Learned estimates of DFT results for real and hypothetical materials.

[ML-HSE06] Mg3TlSn2As4P (P21): heat of formation = -0.34 eV atom⁻¹
[ML-r2SCAN+rVV10] Ge3Bi2 (P-3m1): heat of formation = 0.16 eV atom⁻¹
[ML-r²SCAN] GaHf3N5 (Cmc21): heat of formation = -1.55 eV atom⁻¹
[ML-MS2] BaZn3Rh (Pm-3m): heat of formation = -0.31 eV atom⁻¹